Estimated by a model fitted to DFT

[ML-estimated r2SCAN+rVV10] trigonal Sc2C(0001) on top of cubic LaZn(100): work of separation = 2.4 J/m2
[ML-estimated r2SCAN+rVV10] L12 VRh3(100) on top of hexagonal Ta4AlC3(0001): work of separation = 5.8 J/m2
[ML-estimated r2SCAN+rVV10] rhombohedral InF3(0001) on top of β-TeO3(0001): work of separation = 1.5 J/m2
[ML-estimated r2SCAN+rVV10] P-3m1 BaMg2As2(0001) on Cmc21 K2Se3(110): work of separation = 0.4 J/m2
[ML-estimated r2SCAN+rVV10] orthorhombic Cu2SnTe3(010) on top of body-centered cubic W(110): work of separation = 2.2 J/m2
[ML-estimated r2SCAN+rVV10] P63/mmc Tl(10-10) on Pm-3m NbIr3(110): work of separation = 2.7 J/m2
[ML-estimated r2SCAN+rVV10] tetragonal TiAl(001) on top of cubic ErSb(100): work of separation = 2.6 J/m2
[ML-estimated r2SCAN+rVV10] rhombohedral GaBO3(10-11) on top of hexagonal BaNiO3(11-20): work of separation = 1.1 J/m2
[ML-estimated r2SCAN+rVV10] orthorhombic Pd3S(111) on top of P-AuBr(001) (remark: this method failed a lab check: work of separation): work of separation = 0.6 J/m2
[ML-estimated r2SCAN+rVV10] tetragonal NbPd3(101) on top of rutile-type IrO2(101): work of separation = 5.4 J/m2
[ML-estimated r2SCAN+rVV10] face-centered cubic Rh(110) on top of hexagonal K3Bi(0001) (remark: this method failed a lab check: work of separation): work of separation = 1.5 J/m2
[ML-estimated r2SCAN+rVV10] tetragonal CaMoO4(001) on top of orthorhombic perovskite NaMgF3(010): work of separation = 1.3 J/m2
[ML-estimated r2SCAN+rVV10] hexagonal FeSn(20-21) on top of hexagonal Re(10-11): work of separation = 3.9 J/m2
[ML-estimated r2SCAN+rVV10] B32 LiGa(111) on top of hexagonal YSi2(10-11): work of separation = 1.2 J/m2
[ML-estimated r2SCAN+rVV10] rhombohedral SrSn2As2(0001) on top of rhombohedral YOF(0001) (remark: this method failed a lab check: work of separation): work of separation = 0.2 J/m2
[ML-estimated r2SCAN+rVV10] MgCu2-type ScNi2(110) on top of rhombohedral TlErS2(0001) (remark: this method failed a lab check: work of separation): work of separation = 1.4 J/m2